Learned estimates of DFT results for possibly hypothetical materials:

Within ML-r2SCAN+rVV10, CoAl(110) on a ZrSi2(001) substrate (remark: this method failed a lab check) is found to have an interfacial cleavage energy of 3.27 J/m2. Within ML-r2SCAN+rVV10, Ni(001) on a KTaO3(110) substrate (remark: this method failed a lab check) is found to have an interfacial cleavage energy of 1.39 J/m2. Within ML-r2SCAN+rVV10, Ir(111) on BaWO4(101) (scheelite structure) (remark: this method failed a lab check) is found to have an interfacial cleavage energy of 0.59 J/m2. Li(110) on SrO-ended SrTiO3(001) (cubic perovskite structure) was studied in ML-r2SCAN+rVV10 (remark: this method failed a lab check), where its interfacial cleavage energy equals 1.03 J/m2. Within ML-r2SCAN+rVV10, RuAl(110) on NbN(110) (rock salt structure) (remark: this method failed a lab check) is found to have an interfacial cleavage energy of 3.72 J/m2. Within ML-r2SCAN+rVV10, Hf(0001) on a LiAlO2(100) substrate (remark: this method failed a lab check) is found to have an interfacial cleavage energy of 1.19 J/m2. Within ML-r2SCAN+rVV10, Rh(001) on a β-gallia-type Al2O3(100) substrate (remark: this method failed a lab check) is found to have an interfacial cleavage energy of 0.90 J/m2. Pt(111) on an YF3(010) substrate was studied in ML-r2SCAN+rVV10 (remark: this method failed a lab check), where its interfacial cleavage energy equals 0.43 J/m2. Within ML-r2SCAN+rVV10, Ni(001) on LaB6(111) (calcium hexaboride structure) (remark: this method failed a lab check) is found to have an interfacial cleavage energy of 3.13 J/m2. Ta(110) on a Pb-terminated PbTiO3(100) substrate was studied in ML-r2SCAN+rVV10 (remark: this method failed a lab check), where its interfacial cleavage energy equals 1.48 J/m2. K(110) on a GaN(11−20) substrate was studied in ML-r2SCAN+rVV10 (remark: this method failed a lab check), where its interfacial cleavage energy equals 0.71 J/m2. Within ML-r2SCAN+rVV10, Fe(110) on a TaB(101) substrate (remark: this method failed a lab check) is found to have an interfacial cleavage energy of 4.51 J/m2.